Machine-learning estimates (not calculations).

When the rhombohedral Bi₂Te₃ (0001)/orthorhombic GdAlO₃ (001) interface is calculated with ML-r2SCAN+rVV10 with HSE06 band edges (remark: 4f levels left out), the valence band step from the substrate to the film is 2.01 eV.
We ran ML-r2SCAN+rVV10 with HSE06 band edges on the rhombohedral NaLuS₂ (101̄4)/cubic GaAs (111)A interface, fit 4 and found that its valence band step from the substrate to the film is -2.09 eV.
When the rhombohedral RbNdS₂ (0001)/cubic NaCl (100) interface is calculated with ML-r2SCAN+rVV10 with HSE06 band edges (remark: 4f levels left out), the valence band step from the substrate to the film is 4.77 eV.
When the orthorhombic MoO₃ (100)/tetragonal SrO₂ (001) interface, fit 2 is calculated with ML-r2SCAN+rVV10 with HSE06 band edges, the valence band step from the substrate to the film is -1.76 eV.